Machine-learning estimates, not calculations

At the surrogate r2SCAN+rVV10 level, a GdAlO3(100)/cubic BN(110) stack shows an interfacial work of separation of 2.04 J/m2.

According to surrogate r2SCAN+rVV10, an InP(100)/InGaAs2(001) [zincblende (100)] stack has an interfacial work of separation of 1.78 J/m2.

At the surrogate r2SCAN+rVV10 level, a Co2AlSi2(11-20)/YBO3(100) stack (remark: this method failed a lab check: work of separation) shows an interfacial work of separation of 1.26 J/m2.

According to surrogate r2SCAN+rVV10, a KErTe2(0001)/cubic GaN(100) stack has an interfacial work of separation of 0.92 J/m2.

At the surrogate r2SCAN+rVV10 level, a TiC(100)/Zn2SnO4(001) [spinel (100)] stack (remark: this method failed a lab check: work of separation) shows an interfacial work of separation of 2.49 J/m2.

According to surrogate r2SCAN+rVV10, the Ni(001)/CdF2(110) interface (remark: this method failed a lab check: a work of adhesion's change between two substrates) has an interfacial work of separation of 1.36 J/m2.

According to surrogate r2SCAN+rVV10, a TaB2(0001)/NbAs2(20-1) stack has an interfacial work of separation of 3.85 J/m2.

According to surrogate r2SCAN+rVV10, a Ni3Sn4(100)/Cu3Al(021) stack has an interfacial work of separation of 2.72 J/m2.

According to surrogate r2SCAN+rVV10, the CuZn(110)/B-ended MoB2(0001) interface (remark: this method has passed no lab check, and failed one on pairs that react) has an interfacial work of separation of 2.86 J/m2.

According to surrogate r2SCAN+rVV10, a Zn(0001)/CsCuO(110) stack (remark: this method failed a lab check: work of separation) has an interfacial work of separation of 0.34 J/m2.

According to surrogate r2SCAN+rVV10, Nb(110) on OsB2(210) (ruthenium diboride structure) (remark: this method has passed no lab check, and failed one on pairs that react) has an interfacial work of separation of 4.56 J/m2.

According to surrogate r2SCAN+rVV10, Y(0001) on LiNbO3(11−20) (lithium niobate structure) (remark: this method failed a lab check: a work of adhesion's change between two substrates) has an interfacial work of separation of 2.51 J/m2.

According to surrogate r2SCAN+rVV10, P4/nmm TaMoN(001) on I4/mmm TiAl3(001) has an interfacial work of separation of 2.21 J/m2.

According to surrogate r2SCAN+rVV10, a KN3(112)/CuInO2(11-20) stack has an interfacial work of separation of 0.7 J/m2.

At the surrogate r2SCAN+rVV10 level, P6422 TaSi2(0001) on Fm-3m PbS(110) (remark: this method failed a lab check: work of separation) shows an interfacial work of separation of 1.39 J/m2.

According to surrogate r2SCAN+rVV10, a Ba2Nb5O9(001)/Ba3P4(100) stack (remark: this method failed a lab check: work of separation) has an interfacial work of separation of 0.93 J/m2.